Surrogate-model predictions

Crystal	Symmetry	Case	Theory	Complex binding energy (energy cost of separating the pair) for Fermi energy at mid-gap [eV]
rutile TiO2	P42/mnm	As on Ti's site next to Te on O's site	ML-estimated HSE06 hybrid DFT	0.52